compound  functional  electron barrier height [eV]
Sb(0001) on CaMoO4(112) (scheelite structure)  ML-r²SCAN+rVV10 with HSE06 band edges  0.79